glassy TeO2-Ta2O5 (molar ratio 82.4:17.6) / ML-r2SCAN+rVV10 (remark: a learned potential made the glass) / density: 6.15 g/cm^3
amorphous Y57Al25Sr12Ti6 oxide / ML-r2SCAN+rVV10 (remark: a learned potential made the glass) / density: 4.56 g/cm^3
amorphous Si41B41Zn10La8 oxide / ML-r2SCAN+rVV10 (remark: a learned potential made the glass) / density: 2.77 g/cm^3
glassy Si0.59Ba0.41O1.06N0.35 / ML-r2SCAN+rVV10 (remark: a learned potential made the glass) / density: 4.11 g/cm^3
melt-quenched amorphous Co74P11Mo9C6 / ML-DFT-r2SCAN (remark: a learned potential made the glass) / density: 8.51 g/cm^3
glassy S53Ge37Si10 / ML-r2SCAN+rVV10 (remark: a learned potential made the glass) / density: 3.18 g/cm^3
amorphous Al54Si27Sn19 oxide / ML-r2SCAN+rVV10 (remark: a learned potential made the glass) / density: 3.69 g/cm^3
glassy Se35Ge31Si20Ag14 / ML-r2SCAN+rVV10 (remark: a learned potential made the glass) / density: 5.06 g/cm^3